Estimated by a model fitted to DFT

Pt2Si3(10-10)/NdSe(100) stack; ML-predicted r2SCAN+rVV10; work of interfacial separation: 1.71 J m⁻²
Nb2AlC(10-10)/Po(100) stack; ML-predicted r2SCAN+rVV10; work of interfacial separation: 1.57 J m⁻²